| compound | space group | case | method | surface energy [J/m²] |
|---|---|---|---|---|
| (11-20)-oriented TlAs surface | P6_3mc | - | ML-r2SCAN meta-GGA | 0.32 |
| CdSnSi2O6 | C2/c | (100) surface | ML-r2SCAN+U | 0.50 |
| (100)-oriented In3AlAs4 surface | P-43m | - | ML-r2SCAN+rVV10 | 0.94 |
| (010)-oriented Gd5Th surface | Cmmm | - | ML-r2SCAN meta-GGA | 0.90 |
| Li2HfBr6 | R-3 | (11-29) surface | ML-r2SCAN+D4 | 0.15 |
| Sr3VSe5 | Pnma | (001) surface | ML-r2SCAN meta-GGA | 0.43 |
| (01-12)-oriented CuIn2WO4 surface | R3 | - | ML-r2SCAN meta-GGA | 0.43 |
| (111)-oriented IrZrRu2 surface | Fm-3m | - | ML-r2SCAN+U | 2.60 |